Estimates, from a fitted model

compound | ML-estimated formation energy [eV/atom]
intermetallic YbNi₁₃ | -0.12
nickel niobium phosphide (Ni₀.₁Nb₀.₉P₀.₉₅) | -0.99
Al₂PtO₄F₂ | -2.59
Y₂B₅F₂₁ | -3.49
Cs₂InI₅Cl₄ | -1.13
ordered Sr₀.₅Ca₀.₅FeSn | -0.35
Cu₈GeTe₆ | -0.14
Na2Sb | -0.48